| Crystal | Space group | System | Theory | Remark | Result |
|---|---|---|---|---|---|
| ReO3 on AlGaN2(000-1) | - | - | ML-r²SCAN | - | interfacial energy γ -2.95 J m⁻² |
| amorphous Ti75B13Bi12 oxide | - | - | ML-r²SCAN | a learned potential made the glass | DC dielectric constant 27.5 |
| β-SrGeP2O8 | - | (001)-oriented surface, from the bulk band edges | ML-HSE | - | VBM depth below vacuum 5.26 eV |
| Pd4Rh5Ge4 | I4/m | - | ML-r²SCAN | - | Drude plasma energy ħΩ_p 3.20 eV |
| GeO | Pmn2_1 | substitutional Sn on the Ge site (Sn(Ge)) | an ML model of the study of a defect (r2SCAN+rVV10, against HSE06's band edges) | further charges may be stable | energy of formation of the defect with the Fermi energy at the gap centre, in the growth limit that favours it 0.52 eV |
| Al6SrTe10 | C2 | - | ML-DD-r2SCANH with spin-orbit coupling | - | predicted band gap Eg 2.72 eV |
| Ta3Ti2B6 | Cmmm | (081) surface | ML-r²SCAN | - | work function 4.45 eV |
| AgMg (110) on top of La2SiO5 (−101) | - | - | ML-r2SCAN+rVV10 with HSE06 band edges | - | electron barrier height 2.01 eV |
| TaBiSr2O6 | P2_1/c | - | ML-r2SCAN+U and HSE06 | - | ε∞ 4.65 |
| Sn (100) on top of B-terminated ScB2 (11−21) | - | - | ML-r2SCAN+rVV10 | this method failed a lab check | work of separation W_sep 1.90 J m⁻² |
| Cs2K2Rb2Tl4Te11 | P21 | - | ML-r2SCAN+rVV10 | - | conduction-band effective mass 0.57 m_e |
| melt-quenched amorphous 89.5SnO2–6.1In2O3–4.4P2O5 (mol%) | - | - | ML-r2SCAN+rVV10 | a learned potential made the glass | energy of formation -1.79 eV atom⁻¹ |
| 2L-ZrNI | - | - | ML-r2SCAN+rVV10 | this method failed a lab check | ideal work of separation 0.261 J m⁻² |
| BaAs2 | Pc | Ge on As's site, in the growth that favours it most | ML-r2SCAN+rVV10 with HSE06 band edges | further charges may be stable | ΔHf (EF = E_VBM + Eg/2) 0.82 eV |
| junction between PbZrO3 and KSbO3 (substrate: KTaO3(001)) | - | - | an ML model of a dielectric-dependent hybrid+SOC | this method failed a lab check | hole barrier from the first layer into the second layer 1.17 eV |
| Ga2S3 | P61 | - | ML-r2SCAN+rVV10 | - | average linear thermal expansion coefficient at 300 K 8.6 10⁻⁶/K |
| monolayer WSi2N4 on Cu(111) | - | - | ML-r2SCAN+rVV10 with HSE06 band edges | this method failed a lab check | electron barrier height 1.23 eV |
| amorphous As23Ge11Se66 | - | - | an ML model of a learned potential | - | density 4.09 g cm⁻³ |
| Sn4AuRh2 | C2/m | (010)-oriented surface | ML-RPBE | - | ΔE_OOH* (RPBE) 3.43 eV |
| HfKH2Cl8 | P-1 | - | ML-r2SCAN+rVV10 | - | predicted band gap Eg 3.32 eV |
| melt-quenched amorphous 52.7La2O3–35.1SiO2–12.2TiO2 (mol%) | - | - | ML-r2SCAN with HSE06's shift | a learned potential made the glass; this method failed a lab check | predicted Eg (Tauc) 4.93 eV |
| In3Zr on amorphous ZrO2 | - | - | ML-r²SCAN | a learned potential made the glass; this method failed a lab check | WF_eff 3.93 eV |
| TiO2 (112) (I4_1/amd) on an α-SrTa2O6 (101) substrate | - | - | ML-r2SCAN+rVV10 with HSE06 band edges | - | hole barrier from the film into the substrate -0.56 eV |
| SrNi2(PO4)2 | P-1 | - | ML-HSE | - | predicted band gap Eg 5.06 eV |
| Al (111) on top of diamond-type C (001) | - | - | ML-r2SCAN+rVV10 with HSE06 band edges | - | electron barrier height 4.37 eV |
| Mn3PNO8 | Pc | - | ML-r2SCAN+rVV10 | - | G 30.5 GPa |
| In0.5625Ga0.4375As/Al0.625Ga0.375As0.4375Sb0.5625 on In0.125Al0.0625Ga0.8125As(001) | - | - | ML-HSE06+SOC | this method failed a lab check | electron barrier from the first layer into the second layer 0.74 eV |
| Cu5SiAg12Se12 | I-42m | - | ML-HSE | - | predicted band gap Eg 0.00 eV |
| Bi2PdLa | I4/mmm | (103)-oriented surface | ML-RPBE | - | ΔE_CH3* (RPBE) 0.93 eV |
| In (101) contact to ML SnS | - | - | ML-r2SCAN+rVV10 | - | rigid work of separation 0.50 J m⁻² |
| Hg9FeZn7Se17 | P-1 | - | ML-r²SCAN | - | mean κ_lat at 300 K with no phonon–isotope scattering (r2SCAN phonon BTE) 0.62 W/m-K |
| ScWN3 | Pm | at 300 K | ML-r²SCAN | - | lattice contribution to thermal conductivity in the isotopically pure limit 15.5 W/m-K |